Formula  Method  Remark  Effective gate work function φ<sub>m</sub>,eff [eV]
crystalline Nb3ZnN4 on amorphous Al2O3  ML-DFT-r2SCAN  a learned potential made the glass; this method failed a lab check  4.23
Ni<sub>3</sub>W–ZrO<sub>2</sub> interface  ML-DFT-r2SCAN  a learned potential made the glass; this method failed a lab check  4.30
Ir<sub>3</sub>Tc–HfO<sub>2</sub> interface, with 7 O/nm² at the interface  ML-DFT-r2SCAN  a learned potential made the glass; this method failed a lab check  5.67
Bi<sub>3</sub>Co–ZrO<sub>2</sub> interface, with 7 O/nm² at the interface  ML-DFT-r2SCAN  a learned potential made the glass; this method failed a lab check  4.92